crystal & theory & remark & Young contact angle θ$_{Y}$ [°] \\
\hline
CaWO$_{4}$(112) covered by CuZn(110) & ML-r²SCAN+rVV10 & this method failed a lab check & 132 \\
MoSi$_{2}$(001) covered by Cu$_{3}$Au(111) & ML-r²SCAN+rVV10 & this method failed a lab check & 33 \\
AlF$_{3}$(10$\bar{1}$0) covered by Pb(111) & ML-r²SCAN+rVV10 & this method failed a lab check & 128 \\
Cr(110) on LiF(110) (rock salt structure) & ML-r²SCAN+rVV10 & this method failed a lab check & 140 \\
α-cristobalite-type SiO$_{2}$(111) covered by Ca(111) & ML-r²SCAN+rVV10 & this method failed a lab check & 14 \\
NaF(001) covered by Pb(001) & ML-r²SCAN+rVV10 & this method failed a lab check & 121 \\
RuSi(110) covered by Rh(111) & ML-r²SCAN+rVV10 & this method failed a lab check & 40 \\
PtSi(011) covered by Rh(001) & ML-r²SCAN+rVV10 & this method failed a lab check & 68 \\
Hf-terminated HfB$_{2}$(0001) covered by Rh(111) & ML-r²SCAN+rVV10 & this method failed a lab check & 0 \\
rutile-type TiO$_{2}$(110) covered by K(110) & ML-r²SCAN+rVV10 & this method failed a lab check & 0 \\
Ti-terminated Ti$_{3}$AlC$_{2}$(0001) covered by Rh(001) & ML-r²SCAN+rVV10 & this method failed a lab check & 7 \\
TiSi(210) covered by Cu(001) & ML-r²SCAN+rVV10 & this method failed a lab check & 61 \\
Au(001) on Nb2O5(100) (B-type pentoxide structure) & ML-r²SCAN+rVV10 & this method failed a lab check & 123 \\
Tl(0001) on LaAlO3(11−20) (rhombohedral perovskite structure) & ML-r²SCAN+rVV10 & this method failed a lab check & 79 \\
O-terminated PtCoO$_{2}$(0001) covered by Na(110) & ML-r²SCAN+rVV10 & this method failed a lab check & 0 \\
Si-terminated Mo$_{3}$Si(110) covered by Al$_{3}$Sc(111) & ML-r²SCAN+rVV10 & this method failed a lab check & 17 \\